# A fitted model's guesses for materials that may not exist (not first-principles results)

Crystal	Symmetry	System	Functional	Remark	Result
YIr₂ on a Si (111) substrate	-	-	ML-r²SCAN with HSE06 band edges	this method failed a lab check	electron barrier 0.5 eV
(0 0 1)-oriented ordered Zn₀.₂₅Mg₀.₇₅ surface	P4₂/mnm	-	ML-r²SCAN	-	work function 3.8 eV
monolayer MoSSe (Se side down) on As(0001)	-	-	ML-r²SCAN+rVV10 with HSE06 band edges	this method failed a lab check	electron barrier 0.7 eV
FrGaH₄	P4₂/nmc	H self-interstitial (Hᵢ)	ML-HSE06	further charges may be stable	transition level above valence band (+1/0) 3.5 eV
Sc₄SiSeTe₂	P2/m	-	ML-r²SCAN	-	bulk modulus 74 GPa
GaTi₄Te₈	F-43m	-	ML-r²SCAN+rVV10	-	shear modulus 25 GPa
SiO₂	P3₂21	N incorporated on the O sublattice (N_O)	ML-r²SCAN with HSE06 band edges	further charges may be stable	transition level above valence band (+1/0) 1.3 eV
MgGe₃O₆	Cm	-	ML-r²SCAN+U	-	hole mass 1.9 m_e
CaBiGaB₂O₇	Cmm2	-	ML-r²SCAN	-	estimated band gap 4.1 eV
Cs₂Ca₃SiF₁₂	Pm	-	ML-r²SCAN	-	mean electron effective mass 0.6 electron masses
Cs4AmO5	I4	-	ML-PBEsol	-	formation energy -1.7 eV per atom
a-Te-As-Si (24 at.% As and 14 at.% Si, balance Te)	-	-	ML-r²SCAN with HSE06's shift	a learned potential made the glass; this method failed a lab check	estimated Tauc gap 0.8 eV